formula & functional & remark & form. energy [eV/atom] \\
\hline
amorphous Ga16S84 & ML-r2SCAN+D3 & a learned potential made the glass & -0.2 \\
amorphous Ge15Cr9Se40S36 & ML-r2SCAN+D3 & a learned potential made the glass & -0.2 \\
non-crystalline SiSrMgON (22 at.% Si, 15.5 at.% Sr, 3.3 at.% Mg, 52.1 at.% O and 7.1 at.% N) & ML-r2SCAN meta-GGA & a learned potential made the glass & -2.9 \\
non-crystalline As–Sb–Te (41 at.% As, 21 at.% Sb and 38 at.% Te) & ML-r2SCAN+D3 & a learned potential made the glass & 0.1 \\
non-crystalline As–Sb–Se (42 at.% As, 27 at.% Sb and 31 at.% Se) & ML-r2SCAN+D3 & a learned potential made the glass & 0.0 \\
non-crystalline SiAlTaON (16.5 at.% Si, 11.2 at.% Al, 9.7 at.% Ta, 39.4 at.% O and 23.1 at.% N) & ML-r2SCAN meta-GGA & a learned potential made the glass & -2.2 \\
non-crystalline Ge–Sb–Te–Se (28 at.% Ge, 14 at.% Sb, 41 at.% Te and 17 at.% Se) & ML-r2SCAN+D3 & a learned potential made the glass & 0.0 \\
non-crystalline SiSrAlON (18.1 at.% Si, 14.4 at.% Sr, 8.6 at.% Al, 50.1 at.% O and 8.8 at.% N) & ML-r2SCAN meta-GGA & a learned potential made the glass & -2.8 \\